Estimates from a network trained on simulations for real and hypothetical materials (not calculations):

formula  space group  case  theory  remark  result
1L-PdS2/WSi2(110)  -  -  ML-r²SCAN+rVV10 with HSE06 band edges  this method failed a lab check  electron Schottky barrier 0.72 eV
Mg2Au contact on ZnO(10-10)  -  -  ML-r²SCAN with HSE06 band edges  this method failed a lab check  electron Schottky barrier -0.17 eV
Zr4N  #198  -  ML-r2SCAN  -  ω_p 1.69 eV
1L-BiOI/Pd(111)  -  -  ML-r²SCAN+rVV10  -  work per unit area to rigidly separate the interface 0.88 J/m2
YBiO3  #161  F_{O} center, growth conditions giving the lowest defect formation energy  ML-r²SCAN with HSE06 band edges  further charges may be stable  formation energy ΔE_f with the Fermi level at the center of the bandgap 0.37 eV
Na3Sc2InSe6  #12  -  ML-HSE06  -  estimated VBM–CBM gap 2.08 eV
amorphous Hf73Zr15Si12 oxide  -  -  ML-r²SCAN+rVV10  a learned potential made the glass  formation energy per atom (E_form) -3.63 eV per atom
P-3m1 HfS2(0001) on P42/mnm TiO2(100)  -  -  ML-r²SCAN+rVV10 with HSE06 band edges  -  VBM of HfS2 relative to TiO2 1.50 eV
a-Al0.8Tm0.2O1.5/1L-WS2 interface  -  -  ML-r²SCAN with hybrid band edges  a learned potential made the glass; this method failed a lab check; 4f levels left out  CBM of Al0.8Tm0.2O1.5 relative to WS2 2.09 eV
Tl6SnTe2WO13  #2  -  ML-r2SCAN  -  estimated VBM–CBM gap 2.23 eV
YCaCu2Zn2  #164  -  ML-r2SCAN  -  estimated VBM–CBM gap 0.00 eV
glassy La0.41Bi0.26W0.19Te0.14O1.86  -  -  ML-r²SCAN+rVV10  a learned potential made the glass  mass density ρ_m 6.69 g/cm3